a-HfSiO$_4$–Fe$_3$Y interface by ML-r2SCAN (remark: a learned potential made the glass; this method failed a lab check) → EWF 3.78 eV
BaCaMgWO6 [P1] by ML-r2SCAN → effective mass of a hole (m*$_h$) 3.6 m₀
Sn on H-terminated diamond(110) by ML-r2SCAN with HSE06 band edges (remark: this method failed a lab check) → electron barrier height 4.91 eV
erbium aluminum germanide (ErAl$_2$Ge$_2$) [P$\bar{3}$m1] by ML-r2SCAN → rigidity modulus 40.4 GPa
gadolinium iridium hydride (GdIrH$_6$) [R$\bar{3}$m], (01$\bar{1}$2) facet by ML-r2SCAN → surface energy 0.45 J m⁻²
a-Al$_2$O$_3$–Au$_3$Ag interface, interfacial oxygen 2 nm⁻² by ML-r2SCAN (remark: a learned potential made the glass; this method failed a lab check) → EWF 5.64 eV
NaInI4 [Pbcn] by ML-G0W0 with spin-orbit coupling → estimated band gap 3.91 eV
LaAl$_{0.25}$Ga$_{0.75}$O$_3$/LaAlO$_3$ heterostructure, pseudomorphic on CaTiO$_3$(001) by an ML model of a dielectric-dependent hybrid + SOC (remark: this method failed a lab check) → conduction band offset ΔE$_c$ (positive if lower in the first layer) -0.19 eV
hafnium tantalum tungsten germanide (Hf$_5$Ta$_3$W$_4$Ge$_{12}$) [C2/m] by ML-r2SCAN → K$_0$ 179 GPa
MnReAsO$_7$ [P$\bar{3}$] by ML-r2SCAN+U → formation enthalpy -1.69 eV atom⁻¹
calcium vanadium oxide (Ca$_3$V$_2$O$_8$) [P2$_1$/c] by ML-PBEsol → K$_0$ 72 GPa
La$_2$O$_2$S(01$\bar{1}$1) grown on Li$_3$As(0001) by ML-r2SCAN+rVV10 with HSE06 band edges → valence band offset ΔE$_v$ (positive if lower in the substrate) -2.37 eV
intermetallic Y$_2$RuRh [Fm$\bar{3}$m] by ML-r2SCAN → estimated band gap 0.00 eV
intermetallic Sc$_5$Co$_4$Ir [P4/mmm], (110) facet by an ML model of the study of adsorption in HSE06+D4 (starting from r2SCAN+rVV10's structures) → HSE06+D4 adsorption energy of hydrogen -1.29 eV
Mg(10$\bar{1}$0) contact to 1L WSSe (Se side down) by ML-r2SCAN+rVV10 with HSE06 band edges (remark: this method failed a lab check) → electron barrier height 0.60 eV
Al$_{0.66}$Ge$_{0.34}$O$_{1.67}$ glass by ML-r2SCAN+rVV10 (remark: a learned potential made the glass) → density (d) 3.76 g/cm³
YGeMg [P$\bar{6}$2m] by ML-r2SCAN → estimated band gap 0.00 eV
amorphous Si40Ti30Hf20La10 oxide by ML-r2SCAN+rVV10 (remark: a learned potential made the glass) → formation energy per atom -3.29 eV atom⁻¹
LiInSiS$_4$ [Imma] by ML-r2SCAN+rVV10 → rigidity modulus 34.0 GPa
sodium sulfide (NaS) [P2$_1$2$_1$2$_1$], As substitutional on S by ML-DD-RSH-CAM (remark: further charges may be stable) → transition level ε(1+/0) measured from the VBM 1.27 eV
amorphous Si71B29 oxynitride with 65% N by ML-r2SCAN+rVV10 (remark: a learned potential made the glass) → formation energy per atom -1.56 eV atom⁻¹
Ta15C13 [R-3m] by ML-r2SCAN → plasma energy 3.78 eV
Cu$_2$O(110) grown on CdZnTe$_2$(001) [zincblende (100)] by ML-r2SCAN+rVV10 with HSE06 band edges → valence band offset ΔE$_v$ (positive if lower in the substrate) -0.06 eV
Zn5SSe4 [I-43d], at 300 K by ML-r2SCAN → lattice thermal conductivity κ$_l$ in the absence of isotopic disorder 15.8 W/mK
nickel neptunium oxide (NiNp$_2$O$_6$) [C2/c], (001) facet, from the bulk band edges by ML-HSE06 → VBM depth below vacuum 6.81 eV
potassium tin selenide (K$_2$SnSe$_4$) [C2/m] by ML-r2SCAN and r2SCAN+rVV10 → low-frequency dielectric constant 8.8
Bi in Rh at 800 K by ML-r2SCAN → ΔG$_{seg}$ at grain boundaries -0.91 eV
CrWO$_2$Cl$_4$ [C2/m] by ML-HSE06 → estimated band gap 1.70 eV
D019 AlNi$_3$, neutral vacancy on the Ni sublattice, Ni-rich by ML-r2SCAN → defect formation energy 1.42 eV
Na$_2$ZnPtTi$_2$O$_8$ [P2$_1$2$_1$2$_1$] by ML-r2SCAN → rigidity modulus 51 GPa
PdCu/6H-SiC(000$\bar{1}$) interface by ML-r2SCAN → interfacial energy σ 0.87 J m⁻²
LaPt$_2$/AlGaSb$_2$(001) interface by ML-r2SCAN → interfacial energy σ 0.07 J m⁻²